# Machine-learning estimates for possibly hypothetical materials (not calculations)

| Compound | Space group | System | Functional | Remark | Result |
|---|---|---|---|---|---|
| Ni2V3O8 | P-1, triclinic | - | ML-r²SCAN+U | - | electron effective mass 6.8 mₑ |
| Bi(0001) on Ca-ended CaTiO3(010) (orthorhombic perovskite structure) | - | - | ML-r²SCAN+rVV10 | this method failed a lab check | ideal work of separation (W_sep) 0.37 J/m² |
| CsKBeSiS4 | C2, monoclinic | - | ML-HSE06 | - | estimated energy band gap 4.35 eV |
| Hg0.3125Zn0.6875S/Al0.9375Ga0.0625P on GaSb(110) | - | - | ML-HSE06 + spin-orbit coupling | this method failed a lab check | valence band offset E_v(Hg0.3125Zn0.6875S) − E_v(Al0.9375Ga0.0625P) -0.32 eV |
| LaAgNi(001) surface | P4/nmm, tetragonal | - | ML-r²SCAN | - | specific surface energy 0.69 J/m² |
| Mn2FeO4 | I41/amd | - | ML-r²SCAN+U, with HSE06's ε∞ | - | static ε_r 13.0 |
| TaSi2N4 | P-6m2 | N migration by the vacancy mechanism, path: the easiest | ML-r²SCAN on a learned potential's paths | - | E_mig 2.32 eV |
| Ac2TiO5 | Cmc21 | (310) surface, from the bulk band edges | ML-HSE06 | - | ionization potential 6.39 eV |
| HfTa14Ti9V6 | I4/mmm, tetragonal | - | ML-r²SCAN | - | estimated energy band gap 0.00 eV |
| Ca2Pt2In3Sn | Cm, monoclinic | - | ML-r²SCAN | - | estimated energy band gap 0.00 eV |
| Mg2SiO4 (magnesium orthosilicate) | Pnma, orthorhombic | mercury substituting for silicon, at the defect's most favorable μ limit | ML-r²SCAN with HSE06 band edges | further charges may be stable | formation energy ΔE_f with the Fermi level at the center of the bandgap 3.78 eV |
| Mn3Be12Al | P4/mmm, tetragonal | - | ML-r²SCAN | - | enthalpy of formation -0.11 eV atom⁻¹ |